Approximate values: calculated results with some random noise added.

According to approximate HSE06 hybrid DFT, the interfacial segregation energy relative to bulk GaAs for H as an interstitial at the interface of AlAs on GaAs(001) (1.56×10¹⁴ per cm²) (remark: a nearly equal site gives another shift) equals -0.2 eV.
When the Sc_Al–V_N center in wurtzite AlN is treated with approximate HSE06 hybrid DFT, the donor level (+/0) above Ev is 3.6 eV.
Here the electron injection barrier shift for Ga_Si at the a-Ti0.33Si0.67/Si contact (plane 2, site 1, 4 Si neighbours, sample 2) is given by approximate HSE06+SOC as about 0.07 eV.
Question: For the N_O–Si_Hf center in ferroelectric orthorhombic HfO2, what is the metastable donor level (+/0) below Ec in approximate HSE06 hybrid DFT? Answer: about 3.82 eV.
The entry for a titanium nitride bromide/zirconium nitride bromide van der Waals heterostructure (remark: this method failed a lab check: barrier for holes) records the approximate r2SCAN+rVV10 with HSE06 band edges valence band offset ΔEv (positive if lower in the top layer) as about 0.28 eV.
The approximate r2SCAN meta-GGA result for the relative energy ΔE (substituting for As in In0.5Ga0.5As atomic layer 7, main interface site = 0) of S in place of As at the interface of In0.5Al0.5As on In0.5Ga0.5As(001) (1.44×10¹⁴ per cm²) is about -0.05 eV.
Approximate PBE0 puts the binding energy Eb (energy cost of separating the pair) for F_O[+] + Hf_Al[+] ⇌ (F_O-Hf_Al)[2+] for the F_O–Hf_Al center in alpha-Al2O3 (R-3c) at about -0.80 eV.
Note that the approximate r2SCAN meta-GGA energy for Al-site substitution in the Al0.5Ga0.5As interior with respect to the main interfacial site for the Sc-for-Al or Sc-for-Ga substitution at the heterointerface of Al0.5Ga0.5As on (001)-oriented GaAs (1.56×10¹⁴ atoms/cm²) is about 0.01 eV.
Within approximate r2SCAN meta-GGA, the migration energy (Em) parallel to [0 0 1] for migration of the Al interstitial in β-Ga2O3 (3+ charge state) comes to 0.83 eV.
The valence band offset ΔEv (positive if lower in the substrate) obtained with approximate r2SCAN+rVV10 with HSE06 band edges for yttrium oxyfluoride (0001) (R-3m) on a SrGeTeO6 (0001) (P312) substrate is about -1.64 eV.
System: As_Ge at the a-Ti0.50Ge0.50/Ge contact (plane 3, site 1, 4 Ge neighbours, sample 2); functional: approximate r2SCAN (VASP, relaxed); segregation energy E_seg from the bulk: about -0.43 eV.
Entry for Al_Ge or Al_Si at the Si0.5Ge0.5/Si(001) interface (1.69×10¹⁴ atoms/cm²) (remark: the alloy is an ordered stand-in): approximate r2SCAN meta-GGA E_rel (Si site, Si0.5Ge0.5 atomic layer 2, main interface site = 0) = 0.00 eV.
The unrelaxed W_sep for WSSe monolayer (Se side down) contacted by Td-WTe2, according to approximate r2SCAN+rVV10, is about 0.6 J/m².
